Approximate values from a learned model (not calculations).

Calculations on a (11-20)-oriented GeMnNi3Si3 surface in R3m with an ML model of the study of adsorption in HSE06+D4 (starting from r²SCAN's structures) yield a ΔE_ads of S (HSE06-D4) of -1.60 eV.
With ML-RPBE, we obtain for a (102)-oriented AsCuS2 surface in Pnma a RPBE adsorption energy of Cl of 0.10 eV.
With ML-RPBE, we obtain for a (11-20)-oriented PtSb2W surface in P63/mmc a RPBE adsorption energy of H of -0.43 eV.
Calculations on a (20-1)-oriented N5Ni5O2 surface in C2/m with ML-RPBE yield a RPBE adsorption energy of H of -0.46 eV.
Calculations on a (100)-oriented C3Ge2ReSc4 surface in P-4 with ML-BEEF-vdW, on RPBE's structures yield a BEEF-vdW adsorption energy of OH of -2.09 eV.
Calculations on the (011) surface of Y3PdSn2 in Pnma with ML-RPBE yield a RPBE adsorption energy of O of -2.93 eV.
Calculations on the (11-20) facet of titanium nitride (Ti4N3) in R3m with ML-r²SCAN yield an energy of hydrogen adsorption with the regularized-restored SCAN (r²SCAN) functional of -1.24 eV.
With ML-RPBE, we obtain for the (130) facet of yttrium germanide (YGe) in Cmcm a RPBE adsorption energy of H of -0.20 eV.
Calculations on the (001) surface of Mo2GeSi3 in P4/nmm with ML-RPBE yield a RPBE adsorption energy of O of 0.30 eV.
With ML-RPBE, we obtain for a (010)-oriented intermetallic Ca2Zn3Pb6 surface in Cmcm a RPBE adsorption energy of C of 3.99 eV.
With ML-RPBE, we obtain for the (100) facet of molybdenum nitride (Mo5N4) in Pmm2 a DFT-RPBE CO adsorption energy of -1.70 eV.
Calculations on the (211) facet of hafnium scandium germanide (HfSc2Ge2) in P4/mbm with ML-RPBE yield a DFT-RPBE OH adsorption energy of -2.40 eV.
With ML-RPBE, we obtain for the (11-1) surface of FeNiP in C2 a RPBE adsorption energy of H of -0.34 eV.
Calculations on the (111) facet of nickel rhodium germanide (Ni3RhGe8) in Pm-3m with ML-RPBE yield a RPBE adsorption energy of H of 0.27 eV.
Calculations on the (112) surface of BaCN2 in P-1 with an ML model of the study of adsorption in HSE06 (starting from r²SCAN's structures) yield an Ead of Cl using HSE06 of -0.01 eV.
Calculations on the (100) facet of barium yttrium gold sulfide (BaYAuS3) in Cmcm with an ML model of the study of adsorption in HSE06 (starting from r²SCAN's structures) yield an Ead of O using HSE06 of 1.49 eV.